Estimated by a model fitted to DFT

P6/mmm ZrB2(10-11) on Imma BaAg2(112) by ML-predicted r²SCAN+rVV10 -> ideal work of separation 1.78 J m-2
Na3P(0001)/RbLaSe2(0001) by ML-predicted r²SCAN+rVV10 -> ideal work of separation 0.59 J m-2
Pm-3m VRh3(110) on P6/mmm YB2(10-11) by ML-predicted r²SCAN+rVV10 -> ideal work of separation 4.11 J m-2
Sc5Si3(0001)/BaF2(111) by ML-predicted r²SCAN+rVV10 (remark: this method failed a lab check: work of separation) -> ideal work of separation 1.29 J m-2
Co2MnGa(110)/ThO2(111) by ML-predicted r²SCAN+rVV10 (remark: this method failed a lab check: work of separation) -> ideal work of separation 1.18 J m-2
Nb2O5(110) covered by CuPd(110) by ML-predicted r²SCAN+rVV10 (remark: this method failed a lab check: a work of adhesion's change between two substrates) -> ideal work of separation 1.13 J m-2
RhTe(10-10)/Fe(100) by ML-predicted r²SCAN+rVV10 -> ideal work of separation 2.04 J m-2
Ni3P(110)/InGaSb2(001) [zincblende (100)] by ML-predicted r²SCAN+rVV10 (remark: this method failed a lab check: work of separation) -> ideal work of separation 1.55 J m-2
AlTi4N3(0001)/hexagonal NbN(10-12) by ML-predicted r²SCAN+rVV10 -> ideal work of separation 4.86 J m-2
Sn(100)/Mo2N(101) by ML-predicted r²SCAN+rVV10 -> ideal work of separation 3.24 J m-2
Co2Si(001)/Mg2PN3(100) by ML-predicted r²SCAN+rVV10 (remark: this method failed a lab check: work of separation) -> ideal work of separation 1.34 J m-2
P-3m1 HfTe2(0001) on P213 RuGe(100) by ML-predicted r²SCAN+rVV10 (remark: this method failed a lab check: work of separation) -> ideal work of separation 0.9 J m-2
AlTi4N3(0001)/Dy2O2Te(103) by ML-predicted r²SCAN+rVV10 (remark: this method failed a lab check: work of separation) -> ideal work of separation 2.36 J m-2
Fd-3m Pd13Te3(100) on I4/mcm Ta2Si(211) by ML-predicted r²SCAN+rVV10 -> ideal work of separation 3.94 J m-2
P213 PtAl(111) on R-3m Bi(0001) by ML-predicted r²SCAN+rVV10 -> ideal work of separation 1.56 J m-2
Pt2Si(101)/FePt(101) by ML-predicted r²SCAN+rVV10 -> ideal work of separation 2.69 J m-2
Pt(111)/Rb2ZnCl4(011) by ML-predicted r²SCAN+rVV10 (remark: this method failed a lab check: work of separation) -> ideal work of separation 0.52 J m-2
Pr(0001)/TiN(100) by ML-predicted r²SCAN+rVV10 -> ideal work of separation 1.8 J m-2
Ni3B(010)/RuO2(100) by ML-predicted r²SCAN+rVV10 -> ideal work of separation 3.27 J m-2
I4/mmm Gd2BiO2(103) on I4/mmm La2BiO2(103) by ML-predicted r²SCAN+rVV10 -> ideal work of separation 1.65 J m-2
CdZnTe2(001) [zincblende (100)]/SnTe(110) by ML-predicted r²SCAN+rVV10 -> ideal work of separation 0.49 J m-2
Si-ended CoSi(111) covered by Ni(111) by ML-predicted r²SCAN+rVV10 (remark: this method has passed no lab check, and failed one on pairs that react) -> ideal work of separation 4.24 J m-2
Li(110)/Pt2Ge3(100) by ML-predicted r²SCAN+rVV10 -> ideal work of separation 2.4 J m-2
Y2BiO2(103)/ZrTe3(001) by ML-predicted r²SCAN+rVV10 -> ideal work of separation 0.78 J m-2
Fm-3m Al(110) on Cmce Ga(111) by ML-predicted r²SCAN+rVV10 -> ideal work of separation 1.53 J m-2
YF3(010) covered by Cu(001) by ML-predicted r²SCAN+rVV10 (remark: this method failed a lab check: a work of adhesion's change between two substrates) -> ideal work of separation 0.43 J m-2
Ag3Sn(100)/Ta5N6(0001) by ML-predicted r²SCAN+rVV10 -> ideal work of separation 2.16 J m-2
ZnGa2O4(100)/NaH(100) by ML-predicted r²SCAN+rVV10 -> ideal work of separation 1.18 J m-2
Li(110) on VB(111) (CrB structure) by ML-predicted r²SCAN+rVV10 (remark: this method has passed no lab check, and failed one on pairs that react) -> ideal work of separation 2.18 J m-2
Pd7Se4(100)/Ca4Bi2O(001) by ML-predicted r²SCAN+rVV10 (remark: this method failed a lab check: work of separation) -> ideal work of separation 1.58 J m-2
Cu3Al(100)/cubic C(111) by ML-predicted r²SCAN+rVV10 (remark: this method failed a lab check: work of separation) -> ideal work of separation 4.49 J m-2
Ba2PCl(0001)/CdTe(111)A by ML-predicted r²SCAN+rVV10 -> ideal work of separation 0.57 J m-2